Predictions of a model fitted to DFT for real and hypothetical materials (not calculations).

With ML-HSE06, we obtain for a Cd atom occupying a H lattice site (Cd_H) in C6H5K2NaO7 (P-1, no. 2) (remark: further charges may be stable) a (0/+1) level relative to the valence band maximum of 3.39 eV.
With ML-r2SCAN, we obtain for La4BiTe3 (I-4, no. 82) a B_0 of 55 GPa.
Calculations on Th2Nb2Zn3AgGePd3 (P63/mmc, no. 194) with ML-r²SCAN+rVV10 yield a B_0 of 138 GPa.
Calculations on amorphous Nb38La36Hf26 oxynitride with 6% N with ML-r²SCAN with HSE06's shift (remark: a learned potential made the glass; this method failed a lab check) yield a predicted Tauc optical gap of 4.10 eV.
Calculations on CdAl2GeN4 (Pmn21) with ML-r2SCAN yield a high-frequency dielectric constant ε_∞ of 4.99.
With ML-r²SCAN+rVV10, we obtain for the Pd(001)–BaO-ended cubic perovskite-type BaSnO3(001) interface (remark: this method failed a lab check) a work of interfacial separation per unit area of 0.99 J/m^2.
With ML-r2SCAN, we obtain for MgZnSnO4 (P4322, no. 95) (at a temperature of 300 K) a κ_L (isotopically pure) of 16.1 W/m-K.
Calculations on In0.5Ga0.5As0.4375P0.5625/Al0.875Ga0.125As0.0625Sb0.9375 on Si(110) with ML-HSE06+SOC (remark: this method failed a lab check) yield a hole barrier from In0.5Ga0.5As0.4375P0.5625 into Al0.875Ga0.125As0.0625Sb0.9375 of -0.83 eV.
Calculations on B10Ag18O4S2 (P21/c) with ML-HSE06 yield a predicted VBM–CBM gap of 0.00 eV.
With ML-r2SCAN, we obtain for amorphous Ni46Al19B24Mo11 (remark: a learned potential made the glass) a mass density ρ_m of 7.10 g/cm^3.
Calculations on PdBiIn (P213) with ML-r²SCAN+rVV10 yield a predicted VBM–CBM gap of 0.00 eV.
Calculations on Y2ZnGa3Ni17 (P-31m, no. 162) with ML-r2SCAN yield an unscreened plasma frequency of 2.86 eV.
With an ML model of the study of a defect (r²SCAN+rVV10, against HSE06's band edges), we obtain for a H interstitial defect (H_i) in AgZnInSe3 (Cm, no. 8) (remark: further charges may be stable) an energy of formation of the defect with the Fermi energy at the gap centre, in the growth limit that favours it of 1.35 eV.
With ML-r2SCAN, we obtain for Cu2TaS3 (010) (Cmc21, no. 36) a WF of 5.02 eV.
Calculations on amorphous Si81Ti19 oxynitride with 6% N with ML-HSE06 (remark: a learned potential made the glass) yield a predicted electronic band gap taking tail states into account of 3.97 eV.
Calculations on the junction between Ge and AlxGa1−xAs (x = 0.4375) on GaP(001) with ML-HSE06+SOC (remark: this method failed a lab check) yield a hole barrier from Ge into Al0.4375Ga0.5625As of 0.91 eV.